Note: every value here is a machine-learned estimate of the named method's result; none was calculated or measured. Some random noise has been added.

According to ML-predicted r2SCAN, the relaxed separation work for Ru(0001) bonded to rock salt-type MgO(001) with 0.73 ML of S in between (remark: not checked against measurements) equals 0.36 J/m².
System: CuAu(101) on Ta2C(01-11) (anti-CdI2 structure) with F at 0.75 monolayer coverage between them (remark: not checked against measurements); functional: ML-predicted r2SCAN; relaxed adhesion energy (work per area to split the interface, minimized over which surface keeps the impurity): 0.0 J/m2.
According to ML-predicted r2SCAN+rVV10, the impurity-modified work of separation for rock salt-type MgO(001) covered first with O at an areal density of 2.5 nm^-2 and then with Al(001) (remark: this method failed a lab check: a work of adhesion's change between two substrates) equals 0.82 J/m².
Entry for the Ni(111)/Hf-ended SrHfO3(010) (orthorhombic perovskite structure) boundary decorated with C at 0.60 monolayer coverage (remark: this method failed a lab check: a work of adhesion's change between two substrates): ML-predicted r2SCAN+rVV10 separation energy per unit area (after relaxation, impurity kept on the side that minimizes the energy) = about 0.93 J/m².
For reference, the ML-predicted r2SCAN+rVV10 relaxed work of adhesion for La(111) on TaB(111) (CrB structure) with an amount of Cl equivalent to 0.29 ML where the two meet (remark: this method has passed no lab check, and failed one on pairs that react) is 2.75 J/m2.
With the ML-predicted r2SCAN+rVV10 functional, the relaxed interfacial work of separation for TiN(001)/ζ-Fe2N-type Mo2C(111) with 13.6 atoms of Mn per square nanometre between film and substrate (remark: this method has passed no lab check, and failed one on pairs that react) works out to 4.61 J/m².
Based on ML-predicted r2SCAN, the film-substrate work of separation (including relaxation, with the impurity remaining on the surface where it is more stable) for a layer of Re(0001) on a substrate of ZrO2(-111) (baddeleyite structure) with B at a coverage of 1/3 ML sandwiched between them (remark: not checked against measurements) is estimated at 1.2 J/m².
Note on Ni(001) bonded to Ta-ended TaN(0001) (ε-TaN structure) with a sheet density of 1.3e15 Cr atoms per cm² in between (remark: this method has passed no lab check, and failed one on pairs that react): film-substrate work of separation (including relaxation, with the impurity remaining on the surface where it is more stable) with ML-predicted r2SCAN+rVV10 is 5.1 J/m².
Property: relaxed work of separation; system: a film of Au(001) on O-ended PtCoO2(0001) (delafossite structure) with C at 0.40 monolayer coverage at the interface (remark: this method has passed no lab check, and failed one on pairs that react); ML-predicted r2SCAN+rVV10 value: 2.0 J/m².
Q: What is the ML-predicted r2SCAN impurity-modified work of separation for Co(0001) on lithiophosphate-type Li3PO4(110) with S at a dose of 7.8e14 cm^-2 between them (remark: not checked against measurements)? A: 0.1 J/m².
The table lists the ML-predicted r2SCAN work of adhesion (energy per area to part the interface into relaxed surfaces, leaving the impurity where the energy is lower) for a layer of Rh(111) on a substrate of β-gallia-type Ga2O3(010) with a sheet density of 3.6e14 N atoms per cm² sandwiched between them (remark: not checked against measurements) as about 1.03 J/m2.
With exchange and correlation described by ML-predicted r2SCAN+rVV10, the relaxed separation work (lower of the values for leaving the impurity on the film or on the substrate) for a film of Re(0001) on MoC(10-10) (tungsten carbide structure) with O at 4.9 atoms per nm² at the interface (remark: this method has passed no lab check, and failed one on pairs that react) is 2.9 J/m².
For the Nb(110)-on-YF3(010) (β-YF3 structure) interface carrying S at a coverage of 0.50 ML (remark: this method failed a lab check: a work of adhesion's change between two substrates), we find the ML-predicted r2SCAN+rVV10 work of separation (relaxed, with the impurity staying on whichever surface gives the lower energy) to be 0.4 J/m².
The ML-predicted r2SCAN+rVV10 number for the relaxed work of separation (cost per unit area of detaching the film, with the impurity on the more favourable face) of Ag(111) on rock salt-type SrO(001) with an amount of S equivalent to 0.83 ML between them (remark: this method failed a lab check: a work of adhesion's change between two substrates) is 0.9 J/m2.
Turning to the Cr(110)-on-lithium niobate-type LiTaO3(10-10) interface carrying 9.9 B atoms per square nanometre (remark: this method failed a lab check: a work of adhesion's change between two substrates), the ML-predicted r2SCAN+rVV10 relaxed separation work (lower of the values for leaving the impurity on the film or on the substrate) amounts to 2.1 J/m2.
